Predictions of a model fitted to DFT for possibly hypothetical materials

crystal & space group & system & functional & remark & result \\
\hline
Mn2VF6 & P42/mnm & - & ML-r2SCAN+U & - & shear modulus G 30.2 GPa \\
orthorhombic strontium platinum oxide Sr$_{2}$PtO$_{4}$ & Pbam & O$_{\mathrm{i}}$ & ML-DD-RSH-CAM & further charges may be stable & (0/1−) CTL above the VBM 2.04 eV \\